Estimates, from a fitted model

Columns: ML-estimated enthalpy of formation [eV atom⁻¹]; ML-estimated volume per atom [Å³ per atom]
rubidium iron fluoride Rb3FeF6, -2.89 18.20
Co3P3O11, -2.13 10.80
zirconium titanium nitride Zr0.3Ti0.7N0.935, -1.82 10.44
ReHO4, -1.43 13.43
GaW3, -0.03 15.29
Na2Cr4AsO9, -2.20 10.78
AlBrO, -2.54 18.42
ZnSi3Ni6O13, -2.05 9.87
niobium silver selenide NbAgSe4, -0.55 22.0
SrH2O2, -2.01 11.96
Rb3Mn2Sb4I3O21, -1.41 15.56
sodium lanthanum oxide Na3LaO3, -2.36 15.29
strontium magnesium tantalum oxide Sr3MgTa2O9, -3.34 12.82
B10S14Se, -0.48 19.88
lithium lanthanum erbium sulfide LiLa2ErS5, -2.28 22.2
calcium niobium telluride CaNbTe3, -0.96 28.9